Estimated by a model fitted to DFT

Calculations on a FeAs₂(010)/Ca₂Al₂O₅(010) junction with ML-estimated r²SCAN+rVV10 yield a work of interfacial separation of 1.1 J m⁻². With ML-estimated r²SCAN+rVV10, we obtain for a LaScO₃(001)/InGaO₃(0001) junction a work of interfacial separation of 2.1 J m⁻². With ML-estimated r²SCAN+rVV10, we obtain for a SrN₆(001)/YCuO₂(112̄2) junction a work of interfacial separation of 0.9 J m⁻². With ML-estimated r²SCAN+rVV10, we obtain for P-3m1 Li2CeP2(0001) on Pmmm KAuO2(001) a work of interfacial separation of 0.2 J m⁻². Calculations on a ZnSe(110)/CuAlSe₂(101) junction with ML-estimated r²SCAN+rVV10 yield a work of interfacial separation of 0.4 J m⁻². Calculations on a Tb(101̄0)/Ba₂ZnAs₂(010) junction with ML-estimated r²SCAN+rVV10 (remark: this method failed a lab check: work of separation) yield a work of interfacial separation of 1.1 J m⁻². Calculations on the Co(0001)/V-ended V₂AlC(0001) interface with ML-estimated r²SCAN+rVV10 (remark: this method has passed no lab check, and failed one on pairs that react) yield a work of separation (WoS) of 5.2 J m⁻². Calculations on a Ru(101̄1)/SrGeTeO₆(0001) junction with ML-estimated r²SCAN+rVV10 (remark: this method failed a lab check: work of separation) yield a work of interfacial separation of 0.5 J m⁻². Calculations on a CoPt(001)/Cd₂GeAs₄(001) junction with ML-estimated r²SCAN+rVV10 (remark: this method failed a lab check: work of separation) yield a work of interfacial separation of 2.3 J m⁻². Calculations on a Nb₄O₅(100)/NdCuS₂(001) junction with ML-estimated r²SCAN+rVV10 (remark: this method failed a lab check: work of separation) yield a work of interfacial separation of 1.9 J m⁻². Calculations on Fm-3m Pt(111) on Cmcm ZrSi(001) with ML-estimated r²SCAN+rVV10 yield a work of interfacial separation of 4.7 J m⁻². Calculations on a FeAl₆(111)/CrB(010) junction with ML-estimated r²SCAN+rVV10 yield a work of interfacial separation of 4.2 J m⁻². With ML-estimated r²SCAN+rVV10, we obtain for a FePt(001)/Ni(100) junction a work of interfacial separation of 4.4 J m⁻². Calculations on a Cu(100)/Cs₂PtCl₆(100) junction with ML-estimated r²SCAN+rVV10 (remark: this method failed a lab check: work of separation) yield a work of interfacial separation of 0.3 J m⁻². Calculations on the Ce(111)/β-gallia-type Ga₂O₃(010) interface with ML-estimated r²SCAN+rVV10 (remark: this method failed a lab check: a work of adhesion's change between two substrates) yield a work of separation (WoS) of 3.2 J m⁻². With ML-estimated r²SCAN+rVV10, we obtain for a trigonal GeO₂(011̄1)/cubic GaN(110) junction a work of interfacial separation of 1.5 J m⁻². Calculations on Pm-3m ZrRh3(110) on Pm-3m Cu3Au(100) with ML-estimated r²SCAN+rVV10 yield a work of interfacial separation of 3.6 J m⁻². With ML-estimated r²SCAN+rVV10, we obtain for a Zr₂InN(0001)/HfB₂(0001) junction a work of interfacial separation of 7.8 J m⁻². Calculations on a TiIr₃(100)/ZrCoBi(100) junction with ML-estimated r²SCAN+rVV10 (remark: this method failed a lab check: work of separation) yield a work of interfacial separation of 4 J m⁻². Calculations on an OsSb₂(010)/BaSb₂O₆(112̄0) junction with ML-estimated r²SCAN+rVV10 yield a work of interfacial separation of 1.2 J m⁻². With ML-estimated r²SCAN+rVV10, we obtain for a ZrSi₂(001)/BaMg₂P₂(0001) junction (remark: this method failed a lab check: work of separation) a work of interfacial separation of 1 J m⁻². Calculations on I4/mmm ZrAl3(001) on Pnma Cr3C2(001) with ML-estimated r²SCAN+rVV10 yield a work of interfacial separation of 4.2 J m⁻². Calculations on a Ta₆S(001)/CuAu(001) junction with ML-estimated r²SCAN+rVV10 yield a work of interfacial separation of 4.5 J m⁻². With ML-estimated r²SCAN+rVV10, we obtain for a hexagonal Co(101̄0)/zinc-blende BN(100) junction (remark: this method failed a lab check: work of separation) a work of interfacial separation of 3.1 J m⁻².